Estimated by a model fitted to DFT

CuS(0001) (P6<sub>3</sub>/mmc) on an YI<sub>3</sub>(0001) (R-3) substrate / estimated r2SCAN+rVV10 (remark: this method failed a lab check: work of separation) / work of separation W<sub>sep</sub>: 0.32 J/m2